Estimates for ideal, clean interfaces

formula & method & remark & result \\
\hline
Cu(111) on K2PdCl6(111) & ML-r2SCAN+rVV10 & this method failed a lab check: work of separation & separation work 1.27 J/m² \\
Pt2B(0001) on hexagonal Si3N4(10-10) & ML-r2SCAN+rVV10 & this method failed a lab check: work of separation & separation work 2.49 J/m² \\
Nb3S4(10-10) on WB(001) & ML-r2SCAN+rVV10 & - & separation work 2.11 J/m² \\
Li(110) on Pt-ended PtCoO2(0001) (delafossite structure) & ML-r2SCAN+rVV10 & this method has passed no lab check, and failed one on pairs that react & ideal work of separation (W_sep) 3.75 J/m² \\
Y2Ti2O7(100) on ZnAl2S4(100) & ML-r2SCAN+rVV10 & - & separation work 1.49 J/m² \\
R-3m RbNdS2(10-14) on P6222 CrSi2(10-10) & ML-r2SCAN+rVV10 & - & separation work 1.37 J/m² \\
interface between Rh(001) and LaPO4(001) & ML-r2SCAN+rVV10 & this method failed a lab check: a work of adhesion's change between two substrates & ideal work of separation (W_sep) 1.02 J/m² \\
Fm-3m DyH2(111) on P63/mmc Ru(10-11) & ML-r2SCAN+rVV10 & - & separation work 3.22 J/m² \\
Ti2N(110) on MgBe2N2(0001) & ML-r2SCAN+rVV10 & this method failed a lab check: work of separation & separation work 1.55 J/m² \\
ScNi2(110) on MgV2O6(001) & ML-r2SCAN+rVV10 & this method failed a lab check: work of separation & separation work 2.42 J/m² \\
P4/nmm LaCuOSe(100) on Cmcm Sr2Ta2O7(010) & ML-r2SCAN+rVV10 & - & separation work 0.88 J/m² \\
Ge(110) on KMgH3(110) & ML-r2SCAN+rVV10 & - & separation work 1.35 J/m² \\
interface between Sc(0001) and HfC(110) & ML-r2SCAN+rVV10 & this method has passed no lab check, and failed one on pairs that react & ideal work of separation (W_sep) 4.59 J/m² \\
ZrTe3(001) on Pr(0001) & ML-r2SCAN+rVV10 & - & separation work 1.78 J/m² \\
P6/mmm ThNi2(0001) on P4/nmm AgLaOS(001) & ML-r2SCAN+rVV10 & this method failed a lab check: work of separation & separation work 2.34 J/m² \\
Pm-3m RuAl(100) on F-43m YPtSb(100) & ML-r2SCAN+rVV10 & this method failed a lab check: work of separation & separation work 3.25 J/m² \\
Cr3C(010) on AgAlS2(101) & ML-r2SCAN+rVV10 & this method failed a lab check: work of separation & separation work 2.83 J/m² \\
P21212 Pd7Se4(100) on Cmcm ZrSi(010) & ML-r2SCAN+rVV10 & - & separation work 2.75 J/m² \\
Ba2ZrO4(001) on Pb2ZrTiO6(110) [perovskite (100)] & ML-r2SCAN+rVV10 & - & separation work 2.69 J/m² \\
TaN(11-20) (P-6m2) on Ir2P(111) & ML-r2SCAN+rVV10 & - & separation work 3.6 J/m² \\
Ti(0001) on NdHg(111) & ML-r2SCAN+rVV10 & - & separation work 2.78 J/m² \\
BaAg2(011) on SrIn2O4(100) & ML-r2SCAN+rVV10 & this method failed a lab check: work of separation & separation work 2.12 J/m² \\
interface between Pb(001) and NbB(111) & ML-r2SCAN+rVV10 & this method has passed no lab check, and failed one on pairs that react & ideal work of separation (W_sep) 1.8 J/m² \\
HoAs(100) on InP(100) & ML-r2SCAN+rVV10 & this method failed a lab check: work of separation & separation work 1.25 J/m² \\
interface between Ca(001) and Ti-terminated TiB2(0001) & ML-r2SCAN+rVV10 & this method has passed no lab check, and failed one on pairs that react & ideal work of separation (W_sep) 2.05 J/m² \\
P63/mmc PtSn(10-10) on P-3m1 La2O3(0001) & ML-r2SCAN+rVV10 & this method failed a lab check: work of separation & separation work 0.69 J/m² \\
rhombohedral InSe(0001) on RbBr(100) & ML-r2SCAN+rVV10 & - & separation work 0.19 J/m² \\
Hf2Te(001) on SrAl4O7(110) & ML-r2SCAN+rVV10 & this method failed a lab check: work of separation & separation work 1.3 J/m² \\
HoTe(100) on PtSb(10-11) & ML-r2SCAN+rVV10 & - & separation work 1.76 J/m² \\
InSbS3(001) on SrSi6N8(010) & ML-r2SCAN+rVV10 & - & separation work 0.86 J/m² \\
hexagonal CdS(10-10) on KErS2(0001) & ML-r2SCAN+rVV10 & - & separation work 0.43 J/m² \\
ZnCl2(110) on As2Te3(100) & ML-r2SCAN+rVV10 & - & separation work 0.32 J/m² \\